Estimates for ideal, clean interfaces

* RbLaS2(10-11) on a Si(110) substrate: ML-predicted r²SCAN+rVV10 work of separation 1 J/m²
* I4/mmm MoSi2(110) on I4/mcm Ta2Si(101): ML-predicted r²SCAN+rVV10 work of separation 3.9 J/m²
* I4/mmm Rb2HgO2(001) on Fm-3m MgO(100): ML-predicted r²SCAN+rVV10 work of separation 0.4 J/m²
* α-W(110) on a Sr2GeSe4(010) substrate: ML-predicted r²SCAN+rVV10 (remark: this method failed a lab check: work of separation) work of separation 1.7 J/m²
* PdHg(111) on a RbSmS2(10-11) substrate: ML-predicted r²SCAN+rVV10 (remark: this method failed a lab check: work of separation) work of separation 0.8 J/m²
* MnF2(101) on a Ba3V2O8(0001) substrate: ML-predicted r²SCAN+rVV10 work of separation 0.4 J/m²
* Pd16S7(110) on a Mo(110) substrate: ML-predicted r²SCAN+rVV10 work of separation 4 J/m²
* P-6m2 WC(10-10) on P63/mmc WB2(10-12): ML-predicted r²SCAN+rVV10 work of separation 4.2 J/m²
* LaRh(001) on an YB6(110) substrate: ML-predicted r²SCAN+rVV10 work of separation 3.7 J/m²
* Fm-3m PaAs(100) on Pm-3m VRh3(110): ML-predicted r²SCAN+rVV10 work of separation 4 J/m²
* CuPN2(101) on a cubic CdSe(110) substrate: ML-predicted r²SCAN+rVV10 work of separation 1.1 J/m²
* P-3m1 Nd2O2S(0001) on Pm-3m Ca3BiN(110): ML-predicted r²SCAN+rVV10 work of separation 0.6 J/m²
* Pm-3m VTc(110) on P-3m1 Ta2C(01-11): ML-predicted r²SCAN+rVV10 work of separation 4.6 J/m²
* Sn(100) deposited on diamond-structured C(111): ML-predicted r²SCAN+rVV10 (remark: this method failed its lab check) work of separation 0.5 J/m²
* P63/mmc Co(10-10) on Im-3m Nb(100): ML-predicted r²SCAN+rVV10 work of separation 4.2 J/m²
* R-3m BaNiF6(11-20) on R-3m RbSmS2(0001): ML-predicted r²SCAN+rVV10 work of separation 0.6 J/m²
* PtS2(0001) on a Na3OCl(110) substrate: ML-predicted r²SCAN+rVV10 work of separation 0.5 J/m²
* AuI(001) on a BaZnO2(01-12) substrate: ML-predicted r²SCAN+rVV10 work of separation 0.3 J/m²
* WB(001) on a RuAl2(111) substrate: ML-predicted r²SCAN+rVV10 (remark: this method failed a lab check: work of separation) work of separation 3.1 J/m²
* P63/mcm Hf5Si3(10-10) on I4/mmm TiAl3(001): ML-predicted r²SCAN+rVV10 work of separation 3.9 J/m²
* P4/mmm TiAl(001) on P-3m1 Ti2O(10-10): ML-predicted r²SCAN+rVV10 work of separation 4.5 J/m²
* Lu(0001) on a Li(100) substrate: ML-predicted r²SCAN+rVV10 work of separation 1.5 J/m²
* Cu(111) on a Fe2B(101) substrate: ML-predicted r²SCAN+rVV10 work of separation 3.1 J/m²
* Pm-3m ScAl3(100) on P31c Ge3N4(10-10): ML-predicted r²SCAN+rVV10 (remark: this method failed a lab check: work of separation) work of separation 2.6 J/m²
* Ti3B4(001) on a SrGa2Te4(010) substrate: ML-predicted r²SCAN+rVV10 (remark: this method failed a lab check: work of separation) work of separation 1.1 J/m²
* Zn(0001) deposited on TaC(110): ML-predicted r²SCAN+rVV10 (remark: this method has passed no lab check, and failed one on pairs that react) work of separation 2.8 J/m²
* LaRu2(111) on a Cu3Sn(100) substrate: ML-predicted r²SCAN+rVV10 work of separation 2.3 J/m²
* CoSi(111) on a Nb3Sn(110) substrate: ML-predicted r²SCAN+rVV10 work of separation 4.5 J/m²
* ZrRu(110) on a LaZn(111) substrate: ML-predicted r²SCAN+rVV10 work of separation 2.8 J/m²
* Li(100) on an YTaO4(11-1) substrate: ML-predicted r²SCAN+rVV10 (remark: this method failed a lab check: work of separation) work of separation 1 J/m²
* Li2Te(111) on a ZrMo2O8(20-1) substrate: ML-predicted r²SCAN+rVV10 work of separation 0.7 J/m²
* Ca3WO6(010) on a BiInO3(100) substrate: ML-predicted r²SCAN+rVV10 work of separation 2.1 J/m²